Machine-learning estimates for possibly hypothetical materials (not simulated directly):

ML-r2SCAN run on Be4Ba3Ge4B4O21 (space group C2/c, monoclinic) finished: ΔEf = -2.62 eV/atom
ML-r2SCAN run on La2O3-SiO2-ZrO2 glass (29.9 mol% La2O3 and 29.9 mol% ZrO2, balance SiO2) (remark: a learned potential made the glass) finished: dielectric constant κ (static) = 17.7
ML-r2SCAN+rVV10 run on R-3c InF3 (10-14) with a P4132 Nb3Al2C (100) overlayer, fit 2 (remark: this method failed a lab check) finished: work per unit area to separate the interface into two free surfaces = 2.74 J/m^2
ML-r2SCAN run on In15Cd8PdF32 (100) (space group Cm, monoclinic) finished: surface energy = 0.24 J/m^2
ML-r2SCAN run on Sr2BaN6O18 (space group I4/mmm, tetragonal) finished: shear modulus G = 13.3 GPa
ML-r2SCAN run on RhNi2Se6 (space group P-421m, tetragonal) finished: direction-averaged coefficient of linear thermal expansion (CLTE) at 300 K = 10.5 ×10⁻⁶ K⁻¹
ML-r2SCAN+rVV10 run on NbK3S4 (space group Pnma, orthorhombic) finished: effective mass of electrons = 2.57 m_e
ML-r2SCAN run on amorphous Si70Sc30 oxide (remark: a learned potential made the glass) finished: formation energy per atom = -3.11 eV/atom
ML-r2SCAN run on Tl2ScLaBa2O10 (space group Pc, monoclinic) (remark: without LO-TO splitting) finished: highest phonon wavenumber at q = 0 (without LO–TO splitting) = 747 cm-1
ML-PBEsol run on TiCrMg2N4 (space group R-3m, rhombohedral) finished: K0 = 220 GPa
ML-r2SCAN run on Au70B22Si8 glass (remark: a learned potential made the glass) finished: density (d) = 13.49 g/cm^3
ML-r2SCAN run on GaIn7As8 (space group P63/mmc, hexagonal) finished: predicted bandgap = 0.00 eV
ML-r2SCAN run on Ca3N2 (space group Pbcn, orthorhombic) finished: r2SCAN-calculated ε_inf = 5.90
ML-HSE06 run on Mg2SnSiN4 (space group Pmn21) finished: high-frequency dielectric constant = 4.60
ML-r2SCAN run on SnAlSr (space group P63/mmc, hexagonal) finished: predicted bandgap = 0.00 eV
ML-r2SCAN run on HfLiRbS3 (space group Cmcm, orthorhombic) finished: direction-averaged coefficient of linear thermal expansion (CLTE) at 300 K = 20.7 ×10⁻⁶ K⁻¹